Estimates, from a fitted model

Table. ML-estimated band gap [eV].
H₂O₃Pt, 2.4
Ce₀.₃₄Bi₀.₆₆Te₁.₉₅, 0.14
MoS₁.₉₄Te₀.₀₆, 1.8
CsSn₀.₂Ge₀.₈Br₃ (R3m, No. 160), 2.4
Se₀.₆₇Te₀.₃₃, 1.2
AgGaHg₂Te₄, 0.33
Mn₀.₁₉₆Co₀.₇₈₄Fe₂.₀₁O₄, 1.6
CdTe₄Yb₂, 1.1
BaZr₀.₇Hf₀.₃S₃, 1.7
CaCuInS₃, 2.3
Ge₃In₆Rb₂Se₁₄ (P3̄m1, No. 164), 2.0
CuGe₄H₆O₆ (P2₁/c, No. 14), 2.9
BiGaO₆Se, 3.6
CeS₄W₃, 0.58
BiBrCaO₂, 3.4
CuAl₀.₉₄Ga₀.₀₆Cl₄, 4.2